Approximate values: calculated results with some random noise added.

As for the H–C complex (H_i–C_O) in HZO (Pc, ordered alloy structure), the metastable transition level ε(5+/4+) measured down from the CBM with approximate DFT-HSE06 comes out at 2.50 eV.
Q: What is the approximate DFT-HSE06 metastable transition level ε(0/-) measured down from the CBM for the vacancy–Ge complex (v_La–Ge_La) in A-lanthanum oxide (remark: the host may rearrange around Ge_La–v_La(0); Ge_La–v_La can rearrange into a lower defect)? A: about 3.1 eV.
In the approximate DFT-HSE06 description of the vacancy–Hf complex (v_In–Hf_In) in IGZO (P2/m, ordered alloy structure) (remark: the host may rearrange around Hf_In–v_In(+1); Hf_In–v_In can rearrange into a lower defect), the metastable donor ionization energy (+/0) is about 1.8 eV.
Within approximate DFT-HSE06, the metastable transition level ε(-/2-) measured down from the CBM for Mg on Hf's site next to Si on Hf's site in HfZrO4 (Pc, an ordered alloy) comes to 4.1 eV.
